Estimated by a model fitted to DFT

At the estimated r2SCAN+rVV10 level, Pnma NiGe(001) on Fm-3m Rb2PtCl6(100) (remark: this method failed a lab check: work of separation) shows an interfacial work of separation of 0.32 J m-2.
According to estimated r2SCAN+rVV10, ErMg(111)/NdZn(111) has an interfacial work of separation of 2.7 J m-2.
At the estimated r2SCAN+rVV10 level, P4/mmm NbIr(101) on I4/mcm Fe2B(101) shows an interfacial work of separation of 4.73 J m-2.
According to estimated r2SCAN+rVV10, Nb₃Ge(110)/Ra(110) has an interfacial work of separation of 1.79 J m-2.
At the estimated r2SCAN+rVV10 level, Nb(111)/RbLuS₂(101̄4) (remark: this method failed a lab check: work of separation) shows an interfacial work of separation of 1.36 J m-2.
At the estimated r2SCAN+rVV10 level, Ti₂AlN(0001)/CoPt(100) shows an interfacial work of separation of 5.66 J m-2.
According to estimated r2SCAN+rVV10, P63/mmc NiAs(10-11) on P63/mmc Ti3Al(10-10) has an interfacial work of separation of 3.97 J m-2.
At the estimated r2SCAN+rVV10 level, Pt₂Ge(112̄1)/SrHg(111) shows an interfacial work of separation of 2.13 J m-2.
At the estimated r2SCAN+rVV10 level, TiSe(101̄0)/Pt₅Se₄(001) shows an interfacial work of separation of 0.85 J m-2.
According to estimated r2SCAN+rVV10, K(110) on Al-ended V2AlC(0001) (211 MAX structure) (remark: this method has passed no lab check, and failed one on pairs that react) has an interfacial work of separation of 0.84 J m-2.
According to estimated r2SCAN+rVV10, Fm-3m RbH(110) on Ama2 Sr2SnS4(010) has an interfacial work of separation of 0.7 J m-2.
According to estimated r2SCAN+rVV10, KYS₂(101̄4)/SiSe₂(010) has an interfacial work of separation of 0.31 J m-2.
At the estimated r2SCAN+rVV10 level, Pd₂Si(101̄0)/β-Co(111) shows an interfacial work of separation of 3.4 J m-2.
According to estimated r2SCAN+rVV10, Fm-3m Yb(100) on Im-3m Na(100) has an interfacial work of separation of 0.72 J m-2.
According to estimated r2SCAN+rVV10, RhTe(101̄1)/NiB(111) has an interfacial work of separation of 2.46 J m-2.
At the estimated r2SCAN+rVV10 level, P63/mmc Mg(10-10) on Cmcm TiSi2(010) shows an interfacial work of separation of 1.94 J m-2.
According to estimated r2SCAN+rVV10, Fd-3m LuRh2(110) on I-43d Bi4Si3O12(110) (remark: this method failed a lab check: work of separation) has an interfacial work of separation of 2.16 J m-2.
At the estimated r2SCAN+rVV10 level, HfB₁₂(110)/Si₂N₂O(110) (remark: this method failed a lab check: work of separation) shows an interfacial work of separation of 2.79 J m-2.
At the estimated r2SCAN+rVV10 level, I4/mmm TiAl3(001) on Pnma ThS2(100) (remark: this method failed a lab check: work of separation) shows an interfacial work of separation of 1.62 J m-2.
According to estimated r2SCAN+rVV10, Cr₂O₃(0001)/BaAgSb(0001) has an interfacial work of separation of 1.64 J m-2.
At the estimated r2SCAN+rVV10 level, SrN₂O₆(100)/Cu₂ZnSnS₄(001) shows an interfacial work of separation of 0.46 J m-2.
At the estimated r2SCAN+rVV10 level, CaHBr(001)/Li₂PdO₂(001) shows an interfacial work of separation of 0.27 J m-2.
At the estimated r2SCAN+rVV10 level, CaF₂(111)/K₂S(111) shows an interfacial work of separation of 0.22 J m-2.
According to estimated r2SCAN+rVV10, CrB(111)/Hf₃Si₂(100) has an interfacial work of separation of 3.64 J m-2.